Properties predicted by machine learning for possibly hypothetical materials (not calculations)

ML-r2SCAN+rVV10 predicts that amorphous Al70Ta24Nb6 oxide (remark: a learned potential made the glass) has a density of 4.9 g/cm³.

ML-r2SCAN+rVV10 gives tetragonal In (001) on hexagonal LaZn5 (11-21) (remark: this method failed a lab check) a work of separation of 1.6 J/m².

ML-DFT (r2SCAN) gives NbO12Ti6 [C2/m] a bulk modulus of 194 GPa.

ML-HSE06 with spin–orbit coupling gives the In0.25Ga0.75As0.0625Sb0.9375/Al0.1875Ga0.8125Sb heterojunction, coherently strained to (001)-oriented AlAs0.375Sb0.625 (remark: this method failed a lab check) a hole barrier from the first layer into the second of 0.1 eV.

an ML model of a dielectric-dependent hybrid with spin–orbit coupling gives the β-In0.25Ga1.75O3/β-Al1.5In0.5O3 heterojunction, coherently strained to (010)-oriented β-AlGaO3 (remark: this method failed a lab check) an electron barrier from the first layer into the second of 1.1 eV.

ML-r2SCAN+rVV10 gives tetragonal HfO2 (001) on orthorhombic NiSi (001) (remark: this method failed a lab check) a work of separation of 1.6 J/m².

ML-r2SCAN, quasi-harmonic to first order gives strontium sulphate [I41/a] a mean linear thermal expansion at 300 K by r2SCAN of 14 10⁻⁶/K.

ML-r2SCAN+rVV10 predicts that Zn(0001) on YVO4(100) (zircon structure) (remark: this method failed a lab check) has a work of separation of 0.5 J/m².

ML-DFT (r2SCAN) predicts that Y2Te [Pnnm] has a shear modulus of 34 GPa.

ML-r2SCAN+U predicts that FeMgO8Ta2 [P21/m] has an energy of formation of -2.7 eV per atom.

ML-r2SCAN+rVV10 with HSE06 band edges predicts that cubic NbN (100) on top of cubic ZnS (110) (remark: this method failed a lab check) has an electron barrier of 1.2 eV.

ML-r2SCAN with HSE06 band edges predicts that ErSi on AlGaN2(000-1) (remark: this method failed a lab check; 4f levels left out) has an electron barrier of 1.8 eV.